Output of a DFT surrogate (not calculations).

Pm-3m BaNbO3 (100) contact to P4/nmm PbBrF (001), lattice match 2 by ML-r2SCAN+rVV10 with HSE06 band edges (remark: this method failed a lab check) → electron barrier -0.34 eV
β-Al0.75In0.25GaO3/β-Al0.5Ga1.5O3, strained to β-Al0.5Sc1.5O3 (001) by an ML model of a dielectric-dependent hybrid + spin-orbit coupling (remark: this method failed a lab check) → electron barrier from the first layer into the second -0.01 eV